Neural-network predictions.

ML-r2SCAN+rVV10 run on amorphous Te0.57Ba0.43O1.57 (remark: a learned potential made the glass) finished: Young's modulus = 32 GPa
ML-r2SCAN+rVV10 run on amorphous La0.72Al0.12Hf0.12Zr0.04O1.58 (remark: a learned potential made the glass) finished: Young's modulus = 90 GPa
ML-r2SCAN+rVV10 run on amorphous B0.45Zn0.33K0.22O1.115 (remark: a learned potential made the glass) finished: Young's modulus = 38 GPa
ML-r2SCAN+rVV10 run on amorphous Na32Sr28Ta26Hf14 oxide (remark: a learned potential made the glass) finished: Young's modulus = 64 GPa
ML-DFT (r2SCAN) run on amorphous Co59P20Zn7Zr14 (remark: a learned potential made the glass; the modulus is about 15% above a fully relaxed glass's) finished: Young's modulus = 153 GPa
ML-r2SCAN+rVV10 run on amorphous GeSiOxNy (Ge:Si = 68:32, O:N = 47:53) (remark: a learned potential made the glass) finished: Young's modulus = 120 GPa
ML-r2SCAN+rVV10 run on amorphous Co79H13Ta8 (mass density 1.864 g cm⁻³) (remark: a learned potential made the glass) finished: Young's modulus = 147 GPa
ML-r2SCAN+rVV10 run on amorphous Si–C–H (44 at.% Si, 52 at.% C and 4 at.% H, mass density 2.672 g cm⁻³) (remark: a learned potential made the glass) finished: Young's modulus = 268 GPa
ML-r2SCAN+rVV10 run on amorphous Al0.67Ti0.22Sc0.11O1.61 (remark: a learned potential made the glass) finished: Young's modulus = 148 GPa
ML-r2SCAN+rVV10 run on amorphous Ta0.34Ti0.31Nb0.21Ba0.14O2.135 (remark: a learned potential made the glass) finished: Young's modulus = 82 GPa
ML-r2SCAN+rVV10 run on amorphous WPBOxNy (W:P:B = 91:5:4, O:N = 37:63) (remark: a learned potential made the glass) finished: Young's modulus = 121 GPa
ML-DFT (r2SCAN) run on amorphous Zr79Cu21 (remark: a learned potential made the glass; the modulus is about 15% above a fully relaxed glass's) finished: Young's modulus = 66 GPa
ML-r2SCAN+rVV10 run on amorphous Fe37Si57C6 at 2.000 g/cm³ (remark: a learned potential made the glass) finished: Young's modulus = 143 GPa
ML-r2SCAN+rVV10 run on amorphous Hf0.43Y0.39Al0.18O1.715 (remark: a learned potential made the glass) finished: Young's modulus = 133 GPa
ML-r2SCAN+rVV10 run on amorphous Ta0.84Bi0.16O2.34 (remark: a learned potential made the glass) finished: Young's modulus = 84 GPa
ML-r2SCAN+rVV10 run on amorphous Ti0.56La0.37Al0.07O1.78 (remark: a learned potential made the glass) finished: Young's modulus = 101 GPa